Surrogate-model predictions

{"formula": "cubic ZnSe (110)/orthorhombic P (010)", "xc": "surrogate r2SCAN+rVV10", "work of interfacial separation [J m⁻²]": 0.24}
{"formula": "hexagonal WN (10-10)/orthorhombic YGe3 (001)", "xc": "surrogate r2SCAN+rVV10", "work of interfacial separation [J m⁻²]": 1.36}